A fitted model's guesses (not calculations):

amorphous In₃₁Zr₄₆Se₂₃; ML-r2SCAN+rVV10 (remark: a learned potential made the glass); Young's modulus: 71 GPa
amorphous Si85B8Ba7 oxynitride with 35% N; ML-r2SCAN+rVV10 (remark: a learned potential made the glass); Young's modulus: 100 GPa
amorphous In75C19Cu6 oxide; ML-r2SCAN+rVV10 (remark: a learned potential made the glass); Young's modulus: 96 GPa
amorphous H37N34B18Si11 at 2.230 g/cm³; ML-r2SCAN+rVV10 (remark: a learned potential made the glass); Young's modulus: 134 GPa
amorphous 75.9GeO₂–14.9Al₂O₃–9.2HfO₂ (mol%); ML-r2SCAN+rVV10 (remark: a learned potential made the glass); Young's modulus: 73 GPa
amorphous B42Sn33W25 oxide; ML-r2SCAN+rVV10 (remark: a learned potential made the glass); Young's modulus: 53 GPa
amorphous Fe₅₅Ni₁₃B₂₅Si₇; ML-r2SCAN (remark: a learned potential made the glass; the modulus is about 15% above a fully relaxed glass's); Young's modulus: 183 GPa
amorphous Sb₅Se₇₉Te₁₆; ML-r2SCAN+rVV10 (remark: a learned potential made the glass); Young's modulus: 14.0 GPa
amorphous Al₄₄H₁₉S₃₇ (2.045 g/cc); ML-r2SCAN+rVV10 (remark: a learned potential made the glass); Young's modulus: 61 GPa
amorphous As₁₀Te₅₁Se₃₉; ML-r2SCAN+rVV10 (remark: a learned potential made the glass); Young's modulus: 16.9 GPa
amorphous 48.1Ta₂O₅–32.6ZrO₂–19.3GeO₂ (mol%); ML-r2SCAN+rVV10 (remark: a learned potential made the glass); Young's modulus: 95 GPa
amorphous Ti oxynitride with 48% N; ML-r2SCAN+rVV10 (remark: a learned potential made the glass); Young's modulus: 161 GPa
amorphous 59.8Al₂O₃–21.3ZrO₂–14.8HfO₂–4.1La₂O₃ (mol%); ML-r2SCAN+rVV10 (remark: a learned potential made the glass); Young's modulus: 146 GPa
amorphous Ta59Ba27Zn14 oxide; ML-r2SCAN+rVV10 (remark: a learned potential made the glass); Young's modulus: 69 GPa
glassy SiAlBON (25.7 at.% Si, 10.5 at.% Al, 4 at.% B, 32.9 at.% O and 26.9 at.% N); ML-r2SCAN+rVV10 (remark: a learned potential made the glass); Young's modulus: 153 GPa
amorphous H₄₉C₄₃B₈ (1.324 g/cc); ML-r2SCAN+rVV10 (remark: a learned potential made the glass); Young's modulus: 38.6 GPa